Rough figures, taken from calculations and perturbed at random.

We consider P substituting for Ge or Si at the interface of Ge grown on Si0.25Ge0.75(001) (1.59×10¹⁴ cm⁻²) (remark: the alloy is an ordered stand-in), for which the approximate r2SCAN segregation energy (from the interior of Ge) is about -0.11 eV.
Entry for Al on Si's site next to N on O's site in HfSiO4 (I41/amd): approximate HSE06 metastable transition level above valence band (+1/0) = about 1.94 eV.
Approximate r2SCAN+rVV10 with HSE06 band edges puts the valence offset (film less substrate) for P-4m2 InGaAs2(001) [zincblende (100)] on P21/c NdSe2(100) (remark: 4f levels left out) at about 0.21 eV.
Entry for 1L-CdBr2/1L-In2Se3-tet (remark: this method failed a lab check: barrier for holes): approximate r2SCAN+rVV10 with HSE06 band edges hole barrier from the lower sheet into the upper = 2.86 eV.
For the graphite/HfSe2 monolayer contact, the unrelaxed work of separation at the approximate r2SCAN+rVV10 level of theory is about 0.39 J/m².
If you need the migration barrier (along [0 1 0]) for interstitial Be (Be_i) diffusion in β-gallium oxide (No. 12, charge state +2), approximate r2SCAN gives 0.27 eV.
Method: approximate r2SCAN; property: partition energy (inside Ge less inside Si0.25Ge0.75); structure: interstitial Cl at the Ge/Si0.25Ge0.75(001) interface (1.59×10¹⁴ cm⁻²) (remark: another sort of site lies lower; the alloy is an ordered stand-in); value: 0.0 eV.
With approximate HSE06, the transition level below conduction band (+3/+2) for Ga on Si's site next to S on O's site in alpha-quartz SiO2 (P3221) (remark: Ga_Si–S_O(+3) has rearranged away from the named sites; Ga_Si–S_O(+3) may not be converged) is about 7.33 eV.
